CrZrTaO₆ (space group P4₂nm)
functional: ML-r²SCAN+U and HSE06
largest harvesting figure: 0.82 GPa

AuScO₂ (space group R3̄m)
functional: ML-r²SCAN
electronic polarisability: 8.6 Å³ per formula unit

NaAg3F6 (space group Cmmm)
functional: ML-r²SCAN+rVV10
wavelength (dip in reflectance): 546 nm

BaSr₃Ca₅Al₁₅Rh₈ (space group R3)
functional: ML-r²SCAN
reflectance (650 nm): 51.9 %

CuNi₂(PO₄)₂ (space group P2₁/c)
functional: ML-r²SCAN+U and HSE06
highest polar longitudinal frequency: 1177 cm-1

trigonal HfTe₂ (0001)/4H-CdBr₂ (0001) [4H polytype] stack
functional: ML-r²SCAN+rVV10
shortest distance across: 3.81 Å

ZrAs₂O₇ (space group P2₁/c)
functional: ML-r²SCAN
cohesive energy with spin-orbit coupling: 5.15 eV/atom

Be2ZrO6 (space group P42/mnm)
functional: ML-r²SCAN+U
hole density of states mass: 3.19 m_e

NbCo6Ca (space group P4/mmm)
functional: ML-r²SCAN
rms Fermi velocity: 2.74 ×10⁵ m/s

O₂PdIn₇ (space group P4̄m2)
functional: ML-r²SCAN
interband ε2 (1 eV): 35.4

Y₈Zr₇CrSi₈ (space group P6̄2m)
functional: ML-r²SCAN
reflectance (450 nm): 45.2 %

Ba5Ho8Cu4O21 (space group P3m1)
functional: ML-r²SCAN+U
hole mass (along c): 13.5 m_e